Learned estimates of DFT results for known or invented materials

[ML-r2SCANh] Cu₅As₂O₁₀ (P2₁/c, #14): magnetic energy difference ΔE = E_other − EFM (lowest-energy other order) = -20 meV per magnetic atom
[ML-r2SCAN] Sc2AlCu21Si2 (R-3m): unscreened Drude plasma energy = 4.53 eV
[ML-r2SCAN+rVV10] LaCuS₃ (P2₁, #4): minimum lattice contribution to the thermal conductivity = 0.671 W m-1 K-1
[ML-r2SCAN+rVV10] Sn (100)/MgO (110): equilibrium interface separation deq = 2.47 angstrom